Machine-learning estimates, not calculations

cubic cobalt aluminide (110) with a hexagonal nickel nitride (112̄1) overlayer | estimated r2SCAN+rVV10 | separation work: 3.8 J/m^2
zircon-type yttrium orthovanadate (100) with a hexagonal LiPd(0001) overlayer | estimated r2SCAN+rVV10 (remark: this method failed a lab check: work of separation) | separation work: 1.6 J/m^2
α-V₃S(100) with a bcc tungsten(100) overlayer | estimated r2SCAN+rVV10 | separation work: 5.3 J/m^2
cubic ScAuSn(100) with a hexagonal lanthanum bromide (112̄0) overlayer | estimated r2SCAN+rVV10 | separation work: 0.7 J/m^2
tetragonal silver indium sulfide (110) with a tetragonal copper dialuminide (110) overlayer | estimated r2SCAN+rVV10 (remark: this method failed a lab check: work of separation) | separation work: 1.3 J/m^2
Pnma GdScO3(001) on Pnma CaH2(011) | estimated r2SCAN+rVV10 | separation work: 1.8 J/m^2
Ibam Ba2ZnSb2(011) on Cmm2 V2MoO8(010) | estimated r2SCAN+rVV10 | separation work: 1.4 J/m^2
hexagonal lanthanum fluoride selenide (101̄2) with an α-Pt₂Si(112) overlayer | estimated r2SCAN+rVV10 (remark: this method failed a lab check: work of separation) | separation work: 1.2 J/m^2
cubic zinc selenide (110) with a half-Heusler lithium zinc nitride (110) overlayer | estimated r2SCAN+rVV10 | separation work: 0.8 J/m^2
cubic strontium fluoride (110) with a tetragonal NbPd₃(001) overlayer | estimated r2SCAN+rVV10 (remark: this method failed a lab check: work of separation) | separation work: 1.1 J/m^2
tetragonal Ba₃In₂O₆(001) with a kesterite Cu₂ZnGeTe₄(001) overlayer | estimated r2SCAN+rVV10 | separation work: 1 J/m^2
trigonal calcium iodide (0001) with a cubic ScPd₃(100) overlayer | estimated r2SCAN+rVV10 (remark: this method failed a lab check: work of separation) | separation work: 0.6 J/m^2
P-3m1 Ta2C(10-10) on Fm-3m NaF(100) | estimated r2SCAN+rVV10 (remark: this method failed a lab check: work of separation) | separation work: 1.3 J/m^2
rhombohedral Pd₂₀Te₇(011̄2) with a tetragonal PaAs₂(001) overlayer | estimated r2SCAN+rVV10 | separation work: 1.8 J/m^2
cubic lead sulfide (100) with a tetragonal trinickel phosphide (110) overlayer | estimated r2SCAN+rVV10 (remark: this method failed a lab check: work of separation) | separation work: 1.3 J/m^2
hexagonal beryllium(0001) with a hexagonal molybdenum monocarbide (101̄0) overlayer | estimated r2SCAN+rVV10 | separation work: 4.5 J/m^2